Surrogate-model predictions

monoclinic HfO2, extra N atom between lattice sites as a nearest neighbour of the Y_Hf substitutional defect / estimated HSE06 (remark: shallow levels aren't counted) / +3/+2 thermodynamic level (from VBM): 0.11 eV